Surrogate-model predictions

According to surrogate HSE06 hybrid DFT, the (Mg_Hf–Sb_Hf) defect complex in ordered Hf0.5Zr0.5O2 (space group Pc) (atomically ordered alloy) has a binding energy (positive if they attract) (between neutral defects) of 3.57 eV.
At the surrogate HSE06 hybrid DFT level, the (Ge_Si–Sr_Si) defect complex in quartz (silica) (space group P3_221) shows a binding energy (positive if they attract) (Ge_Si(0) + Sr_Si(-1) → Ge_Si–Sr_Si(-1)) of 0.22 eV.
According to surrogate HSE06 hybrid DFT, the (B_Ga–Se_N) defect complex in gallium nitride has a binding energy (positive if they attract) (Fermi level at the conduction band's bottom) of 0.83 eV.
At the ML-predicted HSE06 hybrid DFT level, As on Hf's site next to Be on Hf's site in HfO2 (space group Pca21) shows a binding energy (positive if they attract) (As_Hf(+1) + Be_Hf(0) → As_Hf–Be_Hf(+1)) of 0.92 eV.
At the ML-HSE06 hybrid DFT level, the (Ge_Si–Sb_Si) defect complex in 4H-silicon carbide shows a binding energy (positive if they attract) (Ge_Si(0) + Sb_Si(+1) → Ge_Si–Sb_Si(+1)) of -0.07 eV.
According to ML-predicted HSE06 hybrid DFT, Ge on Ga's site next to Lu on Ga's site in β-Ga2O3 (space group C2/m) has a binding energy (positive if they attract) (Fermi level at the host's own trapped hole's level) of 0.03 eV.
According to surrogate HSE06 hybrid DFT, the (Be_Zn–Cd_Zn) defect complex in zinc oxide has a binding energy (positive if they attract) (Be_Zn(0) + Cd_Zn(0) → Be_Zn–Cd_Zn(0)) of 0.13 eV.